Rough figures, taken from calculations and perturbed at random.

The approximate HSE06 prediction for the binding energy (positive if they attract) (P_Si(+1) + H_i(-1) → P_Si–H_i(0)) of a defect pair of H at an interstitial site and P incorporated on the Si sublattice in disilicon dinitride oxide (Si₂N₂O) (Cmc2₁, orthorhombic) is about 1.54 eV.
Next is Cd migration by the vacancy mechanism in MgO (Fm-3m, rock-salt, on Mg's site, paired with a vacancy of Mg, charge -2), where approximate r2SCAN puts the migration barrier (in all three dimensions) at 2.3 eV.
Q: What is the approximate HSE06 + SOC hole barrier from the first layer into the second for InAs/InAs₀.₆₂₅P₀.₃₇₅, coherently strained to (001)-oriented InP? A: about 0.2 eV.
For reference, the approximate r2SCAN+rVV10 with HSE06 band edges valence offset (film less substrate) for tetragonal FeGa₃(001)/tetragonal InGaAs₂(100) [zincblende (110)] is about -0.2 eV.
The segregation energy from the bulk obtained with approximate r2SCAN (VASP, relaxed) for B for Si in plane 3 (site 1, with 4 Si as neighbours) at a contact of amorphous Ti0.33Si0.67 on Si, sample 1 is -0.20 eV.
With approximate HSE06, the transition level above valence band (+2/0) for a defect pair of H at an interstitial site and H at an interstitial site in hafnon (hafnium orthosilicate) is about 4.00 eV.
What does approximate r2SCAN give for the lowest energy found relative to the nearest pair (charge +2, 5.92 Å apart) of a defect pair of Te incorporated on the As sublattice and S incorporated on the As sublattice in CuAu-I ordered In₀.₅Ga₀.₅As (P-4m2, tetragonal, an ordered alloy)? about -0.1 eV.
Going by approximate dielectric-dependent hybrid + SOC, the electron barrier from the first layer into the second for KTaO₃/KTa₀.₇₅Nb₀.₂₅O₃, coherently strained to (001)-oriented KTa₀.₇₅Nb₀.₂₅O₃ (remark: this method failed a lab check: barrier for electrons) should be -0.43 eV.
For a system consisting of N on O's site next to Si on Ga's site in beta-Ga2O3 (C2/m), the approximate HSE06 binding energy (positive if they attract) (between neutral defects) is about 1.85 eV.
At the approximate r2SCAN level, the lowest energy found relative to the nearest pair (charge 0, 4.57 Å apart) for a defect pair of an O vacancy defect and Mg incorporated on the Zr sublattice in monoclinic zirconium oxide is about 0.94 eV.
For the activation energy of diffusion for Vac_Co-mediated Ru_Co diffusion in cobalt (Co) (P6₃/mmc, hexagonal, hcp), the approximate r2SCAN value is about 3.0 eV.
